Machine-learning estimates, not calculations

## AlN(0001)B grown on hexagonal MoTe<sub>2</sub>(0001)
ML-r2SCAN+rVV10 results
interface separation energy: 0.55 J m⁻²